Machine-learning estimates, not calculations

Sr3Ti2O7 (001) (I4/mmm)/Tm2O2S (0001) (P-3m1) stack by ML-predicted r2SCAN+rVV10 -> work of separation 0.84 J/m²
Pm-3m ScPt(110) on Fm-3m Ni(111) by ML-predicted r2SCAN+rVV10 -> work of separation 3.63 J/m²
P6/mmm TaB2(0001) on R-3m MoB2(10-14) by ML-predicted r2SCAN+rVV10 -> work of separation 5.02 J/m²
HfB2 (10-11) (P6/mmm)/TaN (10-11) (P-62m) stack by ML-predicted r2SCAN+rVV10 -> work of separation 3.54 J/m²
TaMoN (001) (P4/nmm)/Bi2O2Te (101) (I4/mmm) stack by ML-predicted r2SCAN+rVV10 (remark: this method failed a lab check: work of separation) -> work of separation 0.91 J/m²
Os (0001) (P63/mmc)/Ti9Se2 (100) (Pbam) stack by ML-predicted r2SCAN+rVV10 -> work of separation 5.06 J/m²
ScS (100) (Fm-3m)/MgIn2S4 (100) (Fd-3m) stack by ML-predicted r2SCAN+rVV10 (remark: this method failed a lab check: work of separation) -> work of separation 1.11 J/m²
BaCu2Se2 (001) (Pnma)/RbO (013) (Immm) stack by ML-predicted r2SCAN+rVV10 -> work of separation 0.61 J/m²
P21/c Co2Al9(001) on F-43m SiC(110) by ML-predicted r2SCAN+rVV10 (remark: this method failed a lab check: work of separation) -> work of separation 3.26 J/m²
Cu (111) (Fm-3m)/CuGaS2 (110) (I-42d) stack by ML-predicted r2SCAN+rVV10 (remark: this method failed a lab check: work of separation) -> work of separation 1.38 J/m²
Pm-3m HfRu(111) on Cmcm LaRh(001) by ML-predicted r2SCAN+rVV10 -> work of separation 3.26 J/m²
P213 CoSi(110) on I-42m Cu2CdGeTe4(110) by ML-predicted r2SCAN+rVV10 (remark: this method failed a lab check: work of separation) -> work of separation 1.39 J/m²